These calculated values have been blurred a little, so none is exact.

For a system consisting of a Σ9(221) Cu grain boundary with O segregated to interstitial position 1 in a supercell of 3 GB unit cells, the approximate r²SCAN energy of segregation per defect is about -0.9 eV.
Property: dopant energy at the interface relative to that in bulk AlN; system: interfacial N-site S in the AlN/GaN(0001) heterostructure (sheet concentration of 2.85×10¹⁴ atoms/cm²); approximate HSE value: -0.6 eV.
Our approximate r²SCAN estimate of the ΔE relative to the closest pair (lowest found, q = +1, d = 4.37 Å) for the complex formed by substitutional yttrium on the aluminum site and substitutional germanium on the aluminum site in w-aluminum nitride is 0.04 eV.
Based on approximate r²SCAN+rVV10, the work of separation without relaxation for 1L MoS2 supported on Pd (110) is estimated at about 1.80 J/m2.
Using approximate HSE06+SOC, we find that the CBO (Al0.9375Ga0.0625P − AlAs0.3125P0.6875) for the junction between AlAsP (68.75% P) and AlGaP (93.75% Al) on In0.0625Ga0.9375P(001) is about -0.3 eV.
Note that the approximate r²SCAN ideal work of separation with unrelaxed surfaces for the W3Sc/HfO2 interface (remark: a learned potential made the glass) is about 3.4 J/m2.
The approximate HSE result for the migration barrier height along [1 0 0] of migration of the arsenic interstitial in HfO2 (hafnium oxide) (Pca2_1, polar orthorhombic, charge state -1) is about 0.8 eV.
Approximate HSE pair binding energy for neutral defects (isolated defects minus complex) for the complex formed by substitutional silicon on the boron site and arsenic on the boron site in zinc blende boron arsenide: about 0.21 eV.
The approximate r²SCAN+rVV10 with HSE06 band edges number for the hole Schottky barrier of 1L GaS supported on VTe2 (remark: this method failed a lab check: a barrier's change between two contacts, against spectra) is 2.02 eV.
